Machine-learning estimates, not calculations

{"compound": "Mo2GaC(0001) deposited on RuTe2(111)", "method": "ML-estimated r2SCAN+rVV10", "remark": "this method failed a lab check: work of separation", "separation work [J/m^2]": 3.03}